Machine-learning estimates for materials that may not exist (not first-principles results)

- monoclinic Ti4Mn2Ga5 (P2/m): ML-r²SCAN maximum integrated spin magnetization within an atomic sphere 2.7 μB
- BeBH4 (Cmc21), at 300 K: ML-r²SCAN coherences' conductivity κ_C as a percentage of total lattice thermal conductivity 8
- cubic FCaAuAs (F-43m): ML-r²SCAN+rVV10 vibrational contribution to the free energy at 50 K 27 meV/atom
- Ag(100) grown on AlNbO4(001), coincidence cell 2: ML-r²SCAN+rVV10 interfacial dipole 0.5 eV
- tetragonal SeOCl4 (I4): ML-r²SCAN+rVV10 and r²SCAN wavenumber of the most intense infrared band 759 cm^-1
- orthorhombic Zr2W3Sn (Fmmm): ML-r²SCAN resistivity × MFP along the best axis 16 ×10⁻¹⁶ Ω m²
- tetragonal AgCdAsO4 (I-4): ML-r²SCAN maximum longitudinal g coefficient 191 mV m/N
- monoclinic ZrMn3NbTe12 (C2): ML-r²SCAN+rVV10 cohesive energy of the solid 3.5 eV/atom
- orthorhombic LiLa4AuO8 (Cmmm): ML-r²SCAN shifted to the HSE06 gap E_onset (direct absorption, α = 10/μm) 4.9 eV
- orthorhombic TaPO4 (Pca21): ML-r²SCAN cohesive energy of the solid 6.3 eV/atom
- orthorhombic Sr3CuFe2Ca8 (Pmm2): ML-r²SCAN+U T_D 199 K
- trigonal SrBiOsO6 (P312): ML-r²SCAN+U figure of merit ρ_0λ 80 ×10⁻¹⁶ Ω m²